# Approximate values from a learned model for real and hypothetical materials (not first-principles results)

## Ge7 Ti10 (space group P3̄1m)
ML-DFT-r2SCAN results
formation energy: -0.75 eV per atom

## In4 S5 (space group C2/m)
ML-r2SCAN+rVV10 results
formation energy: -0.71 eV per atom

## Mo2 Si3 Ti1 Zn3 (space group Cmcm)
ML-DFT-r2SCAN results
formation energy: -0.32 eV per atom

## B4 Ca2 Ir1 Ru4 (space group Pm)
ML-DFT-r2SCAN results
formation energy: -0.44 eV per atom

## Ga2 Lu1 N2 (space group P3̄m1)
ML-r2SCAN+D4 results
formation energy: -0.88 eV per atom

## Ge1 K3 P3 Sn2 (space group P31m)
ML-r2SCAN+rVV10 results
formation energy: -0.41 eV per atom

## Bi1 O16 V4 Y3 (space group P1̄)
ML-DFT-r2SCAN results
formation energy: -2.96 eV per atom

## Ga1 Si2 U6 (space group Immm)
ML-r2SCAN+rVV10 results
formation energy: -0.25 eV per atom